Within ML-r2SCAN, Ba2CaWO6 (space group No. 225) is found to have a mean lattice thermal conductivity with one isotope of each element at 300 K by the Boltzmann equation in r2SCAN of 2.91 W/(m K). Mg2ZnN2 (space group No. 12) (at 300 K) was studied in ML-r2SCAN, where its isotopically pure lattice thermal conductivity equals 10.3 W/(m K). BaRhF5 (space group No. 19) (at 300 K) was studied in ML-r2SCAN, where its isotopically pure lattice thermal conductivity equals 1.28 W/(m K). Lu2Ga2O7 (space group Cm) (at 300 K) was studied in ML-r2SCAN, where its isotopically pure lattice thermal conductivity equals 6.5 W/(m K). Within ML-r2SCAN, K3AsO3Se (space group No. 11) (at 300 K) is found to have an isotopically pure lattice thermal conductivity of 0.63 W/(m K). K2TiH2F8 (space group No. 14) (at 300 K) was studied in ML-r2SCAN, where its isotopically pure lattice thermal conductivity equals 0.77 W/(m K). Rb2Mo3O9(SeO3) (space group No. 173) (at 300 K) was studied in ML-r2SCAN, where its isotopically pure lattice thermal conductivity equals 1.09 W/(m K). SiGe3Se6O2 (space group Ama2) was studied in ML-r2SCAN, where its mean lattice thermal conductivity with one isotope of each element at 300 K by the Boltzmann equation in r2SCAN equals 1.77 W/(m K). WMoO3 (space group No. 148) (at 300 K) was studied in ML-r²SCAN+U, where its isotopically pure lattice thermal conductivity equals 23.5 W/(m K). RbGaO7P2 (space group No. 14) was studied in ML-r2SCAN, where its mean lattice thermal conductivity with one isotope of each element at 300 K by the Boltzmann equation in r2SCAN equals 1.53 W/(m K). Al2TeO6 (space group No. 139) (temperature: 300) was studied in ML-r2SCAN, where its mean lattice thermal conductivity with one isotope of each element at 300 K by the Boltzmann equation in r2SCAN equals 30.3 W/(m K). Within ML-r²SCAN+U, FeSeF7 (space group No. 5) (at 300 K) is found to have an isotopically pure lattice thermal conductivity of 1.27 W/(m K). Within ML-r2SCAN, Cu2BaSiOS3 (space group No. 8) (at 300 K) is found to have an isotopically pure lattice thermal conductivity of 1.60 W/(m K). Gd3FeInS7 (space group No. 173) (at 300 K) was studied in ML-r2SCAN, where its isotopically pure lattice thermal conductivity equals 0.80 W/(m K). K3CuS2 (space group R-3c) (temperature: 300) was studied in ML-r²SCAN+rVV10, where its mean lattice thermal conductivity with one isotope of each element at 300 K by the Boltzmann equation in r2SCAN equals 1.85 W/(m K). Within ML-r²SCAN+U, Ca31NiO32 (space group No. 221) (at 300 K) is found to have an isotopically pure lattice thermal conductivity of 14.3 W/(m K). Within ML-r²SCAN+rVV10, CsHgBr2 (space group I-42m) is found to have a mean lattice thermal conductivity with one isotope of each element at 300 K by the Boltzmann equation in r2SCAN of 0.262 W/(m K). CaCd2Sb2 (space group No. 164) (at 300 K) was studied in ML-r2SCAN, where its isotopically pure lattice thermal conductivity equals 1.85 W/(m K). C7H19Cl2CuN3 (space group No. 2) was studied in ML-r²SCAN+rVV10, where its mean lattice thermal conductivity with one isotope of each element at 300 K by the Boltzmann equation in r2SCAN equals 1.18 W/(m K). CuMg2GaSe4 (space group No. 121) (at 300 K) was studied in ML-r2SCAN, where its isotopically pure lattice thermal conductivity equals 6.1 W/(m K). Rb2NaTe2PO12 (space group Pccn) (at 300 K) was studied in ML-r2SCAN, where its isotopically pure lattice thermal conductivity equals 1.04 W/(m K). Within ML-r2SCAN, wurtz-stannite Li2CdSiS4 (at 300 K) is found to have an isotopically pure lattice thermal conductivity of 5.1 W/(m K). Within ML-r2SCAN, Al4As2Se3 (space group No. 62) (temperature: 300) is found to have a mean lattice thermal conductivity with one isotope of each element at 300 K by the Boltzmann equation in r2SCAN of 8.7 W/(m K). NaPt2S3 (space group P-3m1) (temperature: 300) was studied in ML-r²SCAN+rVV10, where its mean lattice thermal conductivity with one isotope of each element at 300 K by the Boltzmann equation in r2SCAN equals 4.1 W/(m K).